crystal  method  remark  unrelaxed work of adhesion [J/m2]
crystalline TaCrN2 gate on HfO2  ML-DFT-r2SCAN  a learned potential made the glass  2.25
crystalline Ru3Rh gate on Al2O3  ML-DFT-r2SCAN  a learned potential made the glass  1.29